Formula  Space group  System  Method  Remark  Result
Tl2PbGe  P4mm  (001) surface  ML-PBEsol  -  surface energy σ 0.31 J m-2
HgBe<sub>4</sub>Se<sub>5</sub>  R3m, no. 160  -  ML-r2SCAN and r2SCAN+rVV10  -  high-frequency relative permittivity 6.56
CaGe2O5  Pbam  Ce on Ca's site  ML-r2SCAN with HSE06 band edges  further charges may be stable  transition level ε(+/0) measured from the VBM 4.68 eV
NaNbO3  R3c  -  ML-HSE06, on the structure from r2SCAN  -  ion-clamped dielectric constant from the HSE06 hybrid functional 4.40
TaN(10-10) [P-6m2] grown on cubic InP(100)  -  -  ML-r2SCAN+rVV10  this method failed a lab check  work of separation W<sub>sep</sub> 0.92 J m-2
cubic HfC(100) grown on trigonal GeO<sub>2</sub>(10-11)  -  -  ML-r2SCAN+rVV10  this method failed a lab check  work of separation W<sub>sep</sub> 1.93 J m-2
SrCe3Bi10Mo6  Pmmn  -  ML-r2SCAN  -  formation enthalpy -0.34 eV/atom
Sb<sub>2</sub>Te<sub>3</sub> monolayer/Bi(01-12)  -  -  ML-r2SCAN+rVV10  -  work of separation without relaxation 0.36 J m-2
Rb2NaTaSe4  Fddd  -  ML-r2SCAN+rVV10  -  m<sub>h</sub> 1.93 m0
(203)-oriented Pd<sub>2</sub>Ag surface  Pnma, no. 62  -  ML-RPBE  -  hydrogen adsorption energy calculated with the RPBE functional -0.42 eV
Ba<sub>3</sub>GaSbS<sub>7</sub>  Pnma, no. 62  -  ML-HSE06  -  estimated bandgap 2.55 eV
tetragonal CdZnTe<sub>2</sub>(100) [zincblende (110)]/orthorhombic CsPbBr<sub>3</sub>(010) heterointerface  -  -  ML-r2SCAN+rVV10 with HSE06 band edges  -  valence-band offset (CdZnTe<sub>2</sub> minus CsPbBr<sub>3</sub>) 0.60 eV
crystalline ZrC electrode on Al<sub>2</sub>O<sub>3</sub>  -  -  ML-r2SCAN  a learned potential made the glass  ideal work of separation with unrelaxed surfaces 1.63 J m-2
a-Si<sub>0.46</sub>Ta<sub>0.32</sub>La<sub>0.22</sub>O<sub>1.757</sub>N<sub>0.195</sub>  -  -  ML-r2SCAN  a learned potential made the glass  estimated E<sub>g</sub> including tail states 3.39 eV
Pr(HF)(BF<sub>4</sub>)<sub>2</sub>F  P2<sub>1</sub>/m, no. 11  migration of the H vacancy, ion charge: 1, path: the easiest  ML-HSE06 on a learned potential's paths  -  migration energy 1.31 eV
(110)-oriented Mg(BF<sub>4</sub>)F surface  C2/c, no. 15  -  ML-r2SCAN+U+rVV10  -  ionization potential 10.07 eV
Cs2HgPb  Cmcm  (021) surface  ML-r2SCAN  -  surface energy σ 0.17 J m-2
Cs<sub>3</sub>CuU<sub>4</sub>V<sub>4</sub>O<sub>24</sub>  P1, no. 1  -  ML-r2SCAN  -  isotropic average of the lattice thermal conductivity tensor at room temperature without isotopic disorder (phonon Boltzmann equation, r2SCAN meta-GGA) 0.76 W/(m K)
bcc Na(110) grown on cubic PbS(100)  -  -  ML-r2SCAN+rVV10  this method failed a lab check  work of separation W<sub>sep</sub> 0.61 J m-2
Au(001) on AlF3(01−12) (rhombohedral trifluoride structure)  -  -  ML-r2SCAN+rVV10  this method failed a lab check  work of separation W<sub>sep</sub> 0.33 J m-2
Au2S3  C2  -  ML-r2SCAN and r2SCAN+rVV10  -  static k value 10.1
ordered Cd<sub>0.5</sub>Mg<sub>0.5</sub>Te  Cm, no. 8  Al<sub>Mg</sub> defect  ML-HSE06  further charges may be stable  transition level ε(+/0) measured from the VBM 2.37 eV
CrIn<sub>2</sub>AgF<sub>9</sub>  P2<sub>1</sub>, no. 4  -  ML-r2SCAN+U+rVV10 and HSE06  -  static k value 6.9
KPb2I5  P21/c  -  ML-HSE06  -  estimated bandgap 3.23 eV
Ta3Ni11BiIr6  P-1  -  ML-r2SCAN  -  estimated bandgap 0.00 eV
junction between Ca<sub>0.5</sub>Sr<sub>0.5</sub>SnO<sub>3</sub> and BaTiO<sub>3</sub>, coherently strained to (001)-oriented PbHfO<sub>3</sub>  -  -  an ML model of a dielectric-dependent hybrid + SOC  this method failed a lab check  valence-band offset (Sr<sub>0.5</sub>Ca<sub>0.5</sub>SnO<sub>3</sub> minus BaTiO<sub>3</sub>) -0.96 eV
junction between NaTaO<sub>3</sub> and KTaO<sub>3</sub>, coherently strained to (001)-oriented SrHf<sub>0.5</sub>Ti<sub>0.5</sub>O<sub>3</sub>  -  -  an ML model of a dielectric-dependent hybrid + SOC  this method failed a lab check  valence-band offset (NaTaO<sub>3</sub> minus KTaO<sub>3</sub>) -0.02 eV
C49 ZrSi<sub>2</sub>(010) on tetragonal ZnSnAs<sub>2</sub>(110)  -  -  ML-r2SCAN+rVV10 with HSE06 band edges  this method failed a lab check  n-type barrier height 0.25 eV
ordered Rb<sub>0.5</sub>Na<sub>2.5</sub>As  P3m1, no. 156  Va<sub>Rb</sub><sup>0</sup> defect, under rubidium-rich conditions  ML-r2SCAN  -  defect formation energy 1.32 eV
RbCoF3  P63/mmc  at 300 K  ML-r2SCAN+U+rVV10  -  isotope-pure lattice thermal conductivity (LTC) 2.69 W/(m K)
NbGeAs  P4/nmm  (001) surface  ML-RPBE  -  RPBE adsorption energy of CH<sub>3</sub> 0.84 eV
InGaP<sub>2</sub>(001) contacted by Hf<sub>2</sub>Ga<sub>3</sub>  -  -  ML-r2SCAN  -  areal energy density of the interface 0.38 J m-2